{"compound": "Ir5Ga2Ge", "space_group": "Pbam", "method": "ML-r2SCAN", "modulus of rigidity (G) [GPa]": 101}